amorphous SiO2/HfO2 with an oxide layer of 75% Mo and 25% Ga was studied in ML-r²SCAN (remark: a learned potential made the glass; this method failed a lab check; the HfO2 is largely crystalline), where its threshold voltage shift ΔVth equals -0.11 V.
amorphous SiO₂/HfO₂ with a mixed-oxide dipole layer (75% Be, 25% Ti) was studied in ML-r²SCAN (remark: a learned potential made the glass; this method failed a lab check; the HfO2 is largely crystalline), where its threshold voltage shift ΔVth equals 0.12 V.
amorphous SiO₂/HfO₂ with a mixed-oxide dipole layer (75% Nb, 25% Y) was studied in ML-r²SCAN (remark: a learned potential made the glass; this method failed a lab check; the HfO2 is largely crystalline), where its threshold voltage shift ΔVth equals -0.18 V.
amorphous SiO₂/HfO₂ with a mixed-oxide dipole layer (50% Al, 50% Sm) was studied in ML-r²SCAN (remark: a learned potential made the glass; this method failed a lab check; the HfO2 is largely crystalline), where its threshold voltage shift ΔVth equals -0.25 V.
amorphous SiO₂/HfO₂ with a mixed-oxide dipole layer (50% Cs, 50% Mg) was studied in ML-r²SCAN (remark: a learned potential made the glass; this method failed a lab check; the HfO2 is largely crystalline), where its threshold voltage shift ΔVth equals -1.38 V.
amorphous SiO₂/HfO₂ with a mixed-oxide dipole layer (75% Al, 25% Tc) was studied in ML-r²SCAN (remark: a learned potential made the glass; this method failed a lab check; the HfO2 is largely crystalline), where its threshold voltage shift ΔVth equals 0.04 V.
amorphous SiO2/HfO2 with an oxide layer of 50% La and 50% Ce was studied in ML-r²SCAN (remark: a learned potential made the glass; this method failed a lab check; the HfO2 is largely crystalline), where its threshold voltage shift ΔVth equals -0.54 V.
Within ML-r²SCAN, amorphous SiO₂/HfO₂ with a mixed-oxide dipole layer (75% P, 25% Lu) (remark: a learned potential made the glass; this method failed a lab check; the HfO2 is largely crystalline) is found to have a threshold voltage shift ΔVth of -0.38 V.
amorphous SiO₂/HfO₂ with a mixed-oxide dipole layer (75% Ti, 25% Ba) was studied in ML-r²SCAN (remark: a learned potential made the glass; this method failed a lab check; the HfO2 is largely crystalline), where its threshold voltage shift ΔVth equals -0.50 V.
Within ML-r²SCAN, amorphous SiO₂/HfO₂ with a mixed-oxide dipole layer (75% Ga, 25% Th) (remark: a learned potential made the glass; this method failed a lab check; the HfO2 is largely crystalline) is found to have a threshold voltage shift ΔVth of 0.02 V.
Within ML-r²SCAN, amorphous SiO₂/HfO₂ with a mixed-oxide dipole layer (75% Lu, 25% Y) (remark: a learned potential made the glass; this method failed a lab check; the HfO2 is largely crystalline) is found to have a threshold voltage shift ΔVth of -0.27 V.
Within ML-r²SCAN, the a-SiO₂/a-HfO₂ interface with La–Ti oxide interlayer (cation ratio 50:50, total cation dose 3.6×10¹⁴ cm⁻²) (remark: a learned potential made the glass; this method failed a lab check; the HfO2 is largely crystalline) is found to have a threshold voltage shift ΔVth of -0.35 V.